# Approximate values from a learned model for real and hypothetical materials

With ML-r2SCAN, we obtain for YNb7O19 (space group P2/c) an orientation-averaged linear expansion coefficient α(300 K) of 5.1 ppm/°C.

With ML-r2SCAN, we obtain for PtW7 (space group Im-3m) an orientation-averaged linear expansion coefficient α(300 K) of 5.1 ppm/°C.

Calculations on InGaS3 (space group Cmc21) with ML-r²SCAN+rVV10, quasi-harmonic to first order yield an αV/3 at room temperature (r2SCAN) of 9.8 ppm/°C.

Calculations on Co1 Pt1 Rh2 (space group No. 123) with ML-r²SCAN, quasi-harmonic to first order yield an αV/3 at room temperature (r2SCAN) of 10.1 ppm/°C.

With ML-r2SCAN, we obtain for Fe1 Ge2 Mn1 Nb2 (space group No. 1) an orientation-averaged linear expansion coefficient α(300 K) of 8.5 ppm/°C.

With ML-r²SCAN+U, we obtain for As2 Cs1 Mo1 O8 (space group No. 2) an orientation-averaged linear expansion coefficient α(300 K) of 13.4 ppm/°C.

Calculations on Cr1 Cu1 O3 (space group No. 148) with ML-r2SCAN yield an orientation-averaged linear expansion coefficient α(300 K) of 7.8 ppm/°C.

With ML-r²SCAN, quasi-harmonic to first order, we obtain for Eu2 H6 Os1 (space group No. 225) an αV/3 at room temperature (r2SCAN) of 16.4 ppm/°C.

Calculations on Ti2InN MAX phase with ML-r²SCAN+rVV10, quasi-harmonic to first order yield an αV/3 at room temperature (r2SCAN) of 8.6 ppm/°C.

Calculations on As2 Ca1 O6 (space group No. 193) with ML-r²SCAN, quasi-harmonic to first order yield an αV/3 at room temperature (r2SCAN) of 5.9 ppm/°C.

Calculations on Be3 Sc4 Si5 (space group No. 187) with ML-r²SCAN, quasi-harmonic to first order yield an αV/3 at room temperature (r2SCAN) of 9.7 ppm/°C.

Calculations on Co2 Mg5 Y4 (space group No. 10) with ML-r²SCAN, quasi-harmonic to first order yield an αV/3 at room temperature (r2SCAN) of 14.7 ppm/°C.